Calculated results with some random noise added

[approximate DFT-HSE06] baddeleyite (zirconia), vacancy–vacancy complex (V_Zr–V_O) (remark: the host may rearrange around v_O–v_Zr(+1); the host may rearrange around v_O–v_Zr(0)): (+1/0) thermodynamic transition level below the conduction band edge = 3.41 eV